Estimates for ideal, clean interfaces

{"formula": "rhombohedral Ti2O3 (11-20) on hexagonal Ru2B3 (10-12)", "xc": "ML-predicted r2SCAN+rVV10", "work of separation [J/m²]": 2.54}
{"formula": "fcc Cu (100) on tetragonal ZrH2 (101)", "xc": "ML-predicted r2SCAN+rVV10", "work of separation [J/m²]": 2.51}